Learned estimates of DFT results for possibly hypothetical materials

We ran ML-r²SCAN on Mo$_3$TiRu$_2$ (P4/mmm) and found that its transverse sound speed is 3.21 km/s.